At the ML-HSE06 level, melt-quenched amorphous TeSe (atomic ratio Te:Se = 28:72) (remark: a learned potential made the glass) shows an estimated gap without tail states of 1.60 eV.
At the ML-DD-RSH-CAM level, F on O's site in TiNb3O6 [R-3] (remark: further charges may be stable) shows a donor level (0/+) above Ev of 1.09 eV.
According to ML-r2SCAN+rVV10, the In4Ba3As4(111) surface [Immm] has an E_vac − EF of 3.15 eV.
At the ML-r2SCAN level, melt-quenched amorphous Si–Sc–O (21.4 at.% Si, 14.3 at.% Sc and 64.3 at.% O) (remark: a learned potential made the glass) shows an estimated energy gap including band tails of 4.31 eV.